Surrogate-model predictions for known or invented materials (not simulated directly)

CaCd3Br8 (R-3m) by ML-HSE06 -> predicted electronic band gap 4.1 eV
KYSO4 (P21/m) by ML-HSE06 -> predicted electronic band gap 5.8 eV
BaSr7Fe40Si24 (Cmcm) by ML-HSE06 -> predicted electronic band gap 0.0 eV
Li2HgGeSe2O2 (Pc) by ML-G0W0 with spin-orbit coupling -> predicted electronic band gap 2.6 eV
Ba2GaSbS5 (Cmc21) by ML-HSE06 -> predicted electronic band gap 1.9 eV
Nb2PdSn (Immm) by ML-HSE06 -> predicted electronic band gap 0.0 eV
BaThO3 (C2/m) by ML-GW (G₀W₀@r2SCAN) -> predicted electronic band gap 5.5 eV
Ba2Ge7O16 (R-3) by ML-HSE06 -> predicted electronic band gap 5.0 eV
TiSnO3 (R-3) by ML-GW (G₀W₀@r2SCAN) -> predicted electronic band gap 2.7 eV
Li3Ga2BTe2S4 (I-42d) by ML-HSE06 -> predicted electronic band gap 3.2 eV
LaAl2N3 (Cmc21) by ML-HSE06 -> predicted electronic band gap 3.0 eV
SnGa2Te3 (C2/m) by ML-DD-r2SCANH with spin-orbit coupling -> predicted electronic band gap 1.3 eV
NH4(HF)7F (P21/c) by ML-HSE06 -> predicted electronic band gap 10.0 eV
Tl3Tc3H6Au2Cl28 (C2/m) by ML-HSE06 -> predicted electronic band gap 1.9 eV
BiGaTe (Pnma) by ML-G0W0 with spin-orbit coupling -> predicted electronic band gap 0.9 eV
Y4Zr3O12 (P-1) by ML-DD-r2SCANH with spin-orbit coupling -> predicted electronic band gap 6.8 eV
ZnTa2N4 (P4122) by ML-HSE06 -> predicted electronic band gap 1.6 eV
ZnVO3F (C2/m) by ML-GW (G₀W₀@r2SCAN) -> predicted electronic band gap 4.7 eV
Na3LiTe2 (C2/c) by ML-HSE06 -> predicted electronic band gap 3.0 eV
Ba2ScBi2 (Ibam) by ML-HSE06 -> predicted electronic band gap 0.0 eV
MgSbSe (C2/c) by ML-HSE06 -> predicted electronic band gap 0.6 eV
BeGeO3 (Aem2) by ML-HSEsol -> predicted electronic band gap 5.7 eV
LaRuGeSi2 (I4mm) by ML-HSE06 -> predicted electronic band gap 0.0 eV
CaLa2ZrO6 (R-3) by ML-HSE06 -> predicted electronic band gap 6.0 eV
Ba2PdNbO6 (Fm-3m) by ML-HSE06 -> predicted electronic band gap 0.0 eV
Mg2NpCoP4 (Cm) by ML-HSE06 -> predicted electronic band gap 0.0 eV
KTlGa2Cl8 (R-3) by ML-HSE06 -> predicted electronic band gap 5.7 eV
MgCd3O4 (I4/mmm) by ML-HSE06 -> predicted electronic band gap 1.2 eV
Pd7GeAs2S2 (P21/m) by ML-HSE06 -> predicted electronic band gap 0.0 eV
Ba3SrCa3Ag7SCl19 (P-1) by ML-HSE06 -> predicted electronic band gap 3.6 eV
Al9SnGe2 (P4/mmm) by ML-HSE06 -> predicted electronic band gap 0.0 eV
CoAl2Se4 (P21/m) by ML-HSE06 -> predicted electronic band gap 2.3 eV